These calculated values have been blurred a little, so none is exact

monoclinic HfO2, Nb on Hf's site by approximate HSE06 → ε(+1/0) − E_V 3.27 eV
α-Al2O3 in R-3c, carbon on the aluminum site paired with a missing aluminum atom by approximate HSE06 (remark: C_Al–v_Al(-3) may not be converged; C_Al–v_Al(-4) may not be converged) → ε(-3/-4) referenced to the valence band edge 6.75 eV
alpha-GaN, Si_Ga substitution beside substitutional oxygen on the nitrogen sublattice by approximate HSE06 → +2/0 level, VBM-referenced 3.13 eV
4H-SiC in P63mc, P on C's site next to vanadium (V, which isn't a vacancy) on Si's site by approximate HSE → transition level above valence band (+1/0) 1.36 eV